Crystal  Space group  Case  Method  Remark  Result
NaCsCdS2  P3m1  -  ML-r²SCAN  -  effective hole mass 1.7 m_0
monoclinic alumina (100)/orthorhombic beryllium silicon nitride (100) interface  -  -  ML-r²SCAN+rVV10  this method failed a lab check  work per unit area to separate the interface into two free surfaces 1.4 J m⁻²
M-type O4TaTb  -  tungsten incorporated on the tantalum sublattice (W_Ta), growth conditions most conducive to defect formation  ML-r²SCAN with HSE06 band edges  further charges may be stable  ΔH_f (E_F = E_VBM + E_g/2) -0.4 eV
B6O18Sr7Zr  R-3, No. 148  missing boron atom (V_B)  ML-HSE06  further charges may be stable  (0/-1) level relative to the valence band maximum 2.3 eV